Estimates, from a fitted model

For each compound: ML-estimated volume per atom [Å³/atom]; ML-estimated Young's modulus [GPa]; ML-estimated thermal conductivity [W/(m K)]
Ba2NiF6 (Cmce) | 14.98 79 2.21
F$_{18}$H$_{10}$N$_2$O$_2$Se$_2$ | 11.30 15.8 0.78
BaZn(GeO$_3$)$_2$ | 14.11 102 2.23
K$_{0.42}$Na$_{0.58}$GdTe$_2$ | 33.7 41.6 1.22
tetragonal Ce$_4$Ge$_2$Se$_3$O$_7$ (I4$_1$/amd, no. 141) | 17.40 118 2.54
GdTeF (P4/nmm) | 21.8 88 2.25
RbNa$_2$Si$_{12}$Lu$_3$O$_{30}$ | 13.78 98 2.08
GdRuSb$_3$ | 23.4 114 5.9
ZrSb2S6 | 23.4 45.4 1.77
Gd0.8Sm0.2ScO3 | 12.69 224 2.26
AsTeO (P213) | 23.0 30.8 1.67
AgRuO2 | 12.53 113 27.4
Cs$_2$CdB$_9$Se$_9$S | 24.6 29.1 1.43
Tm$_4$InCo$_2$Si$_4$ | 18.41 163 3.34
Ni2.55Pd0.45Si | 11.29 244 9.4
Rb$_2$MgH$_4$ | 18.65 31.7 2.48